Machine-learning estimates, not calculations

When Pt interstitial migration in Si3N4 [P63/m] (β-phase, q=+2) is calculated with estimated DFT-r2SCAN, the migration barrier is 0.61 eV.

We ran ML-DFT-HSE06 on the Hf_Ga-Si_Ga associate in GaAs and found that its binding energy Eb for Hf_Ga⁺¹ + Si_Ga⁺¹ + 2 e⁻ ⇌ (Hf_Ga–Si_Ga)⁰ (energy released on pairing) is -0.22 eV.

When the As_O-Ge_Zr associate in monoclinic ZrO2 [P21/c] is calculated with surrogate DFT-HSE06, the binding energy Eb for Fermi energy at mid-gap (energy released on pairing) is 1.47 eV.

When Al on Si's site next to Ca on Si's site in alpha-quartz SiO2 [P3221] is calculated with surrogate DFT-HSE06, the binding energy Eb for Al_Si⁰ + Ca_Si⁺¹ ⇌ (Al_Si–Ca_Si)⁺¹ (energy released on pairing) is 1.79 eV.

When Cl on S's site next to P on W's site in 2H-WS2 [P63/mmc] is calculated with estimated DFT-HSE06, the binding energy Eb for neutral defects (energy released on pairing) is 1.83 eV.

When the Ag_Mo-Se_S associate in molybdenite (MoS2) [P63/mmc] is calculated with surrogate DFT-HSE06, the binding energy Eb for neutral defects (energy released on pairing) is 0.09 eV.

When the C_Zn-Fe_Zn associate in ZnO is calculated with ML-estimated DFT-HSE06, the binding energy Eb for Fermi energy at the valence band edge (energy released on pairing) is -0.54 eV.

We ran surrogate DFT-HSE06 on the Mo_Si-Ta_Hf associate in HfSiO4 [I41/amd] and found that its binding energy Eb for Mo_Si⁻² + Ta_Hf⁻³ ⇌ (Mo_Si–Ta_Hf)⁻⁵ (energy released on pairing) is -0.11 eV.

We ran ML-estimated DFT-HSE06 on Ca on Hf's site next to Ca on Hf's site in monoclinic HfO2 [P21/c] and found that its binding energy Eb for Fermi energy at mid-gap (energy released on pairing) is -0.78 eV.

We ran estimated DFT-HSE06 on the Mg_Al-Si_La associate in rhombohedral perovskite LaAlO3 (remark: shallow levels aren't counted) and found that its trap level Et − Ev (0/-2) is 4.76 eV.

We ran estimated DFT-r2SCAN on O interstitial migration in SiC [F-43m] (3C, q=+2) and found that its migration barrier is 3.35 eV.

We ran ML-estimated DFT-HSE06 on S migration by the vacancy mechanism in SnO [P4/nmm] (tetragonal, on O's site, paired with a vacancy of O, charge +2) and found that its migration barrier is 1.48 eV.

When the Li_Ga-O_i associate in monoclinic Ga2O3 is calculated with estimated DFT-HSE06, the binding energy Eb for Li_Ga⁻¹ + O_i⁺¹ ⇌ (Li_Ga–O_i)⁰ (energy released on pairing) is 1.99 eV.

We ran surrogate DFT-HSE06 on the P_Ga-Be_i associate in GaN (remark: shallow levels aren't counted) and found that its trap level Et − Ev (+4/+2) is 1.59 eV.

When N interstitial migration in InP (q=-1) is calculated with estimated DFT-r2SCAN, the migration barrier is 1.55 eV.

When the Zr_Cu-Co_i associate in cuprite (Cu2O) is calculated with ML-DFT-HSE06, the binding energy Eb for Zr_Cu⁰ + Co_i⁰ ⇌ (Zr_Cu–Co_i)⁰ (energy released on pairing) is 0.89 eV.

When the F_O-Cu_i associate in anatase TiO2 is calculated with ML-predicted DFT-HSE06, the binding energy Eb for neutral defects (energy released on pairing) is -0.07 eV.

We ran surrogate DFT-r2SCAN on I interstitial migration in AlN (q=-1) and found that its migration barrier is 1.29 eV.

We ran surrogate DFT-HSE06 on the Br_Te-Sb_Cd associate in CdTe (remark: shallow levels aren't counted) and found that its trap level Et − Ev (+2/0) is 1.38 eV.

When the Be_C-N_i associate in C [Fd-3m] is calculated with ML-estimated DFT-HSE06, the binding energy Eb for Be_C⁰ + N_i⁺¹ ⇌ (Be_C–N_i)⁺¹ (energy released on pairing) is 4.96 eV.

When Ga on Sc's site next to N on O's site in cubic Sc2O3 [Ia-3] is calculated with surrogate DFT-HSE06 (remark: shallow levels aren't counted), the trap level Et − Ev (0/-1) is 2.23 eV.

When the V_P-Co_i associate in GaP is calculated with surrogate DFT-HSE06, the binding energy Eb for Fermi energy at the conduction band edge (energy released on pairing) is 2.01 eV.

We ran estimated DFT-HSE06 on the B_Al-V_Al associate in alpha-Al2O3 [R-3c] (remark: shallow levels aren't counted) and found that its trap depth Ec − Et (+2/+1) is 7.36 eV.

When As migration by the vacancy mechanism in ZnTe [F-43m] (zinc-blende, on Zn's site, paired with a vacancy of Zn, charge +1) is calculated with ML-predicted DFT-HSE06, the migration barrier is 2 eV.

When Br migration by the interstitial mechanism in CaF2 [Fm-3m] (fluorite-type, charge +1) is calculated with ML-estimated DFT-HSE06, the migration barrier is 1.17 eV.

When the Ag_In-N_O associate in c-In2O3 is calculated with estimated DFT-HSE06, the binding energy Eb for Fermi energy at the conduction band edge (energy released on pairing) is -0.38 eV.

When the V_Ge-Cl_i associate in Ge is calculated with ML-predicted DFT-HSE06 (remark: shallow levels aren't counted), the trap level Et − Ev (-1/-2) is 0.56 eV.

We ran ML-predicted DFT-HSE06 on N on O's site next to interstitial Co in MgO [Fm-3m] and found that its binding energy Eb for Fermi energy at the valence band edge (energy released on pairing) is -1.24 eV.

We ran ML-estimated DFT-HSE06 on the Lu_Hf-Sc_Hf associate in ordered Hf0.5Zr0.5O2 [Pc] (chemically ordered alloy) and found that its binding energy Eb for Lu_Hf⁰ + Sc_Hf⁺¹ ⇌ (Lu_Hf–Sc_Hf)⁺¹ (energy released on pairing) is 0.91 eV.

We ran ML-DFT-HSE06 on the Mg_Si-Sc_Si associate in sinoite (Si2N2O) and found that its binding energy Eb for neutral defects (energy released on pairing) is 1.22 eV.

When the Li_i-Ni_i associate in ZnSe is calculated with ML-DFT-HSE06, the binding energy Eb for Li_i⁺¹ + Ni_i⁺² ⇌ (Li_i–Ni_i)⁺³ (energy released on pairing) is -0.68 eV.

When Y migration by the interstitial mechanism in BN [F-43m] (zinc-blende, charge +3) is calculated with ML-predicted DFT-r2SCAN, the migration barrier is 2.57 eV.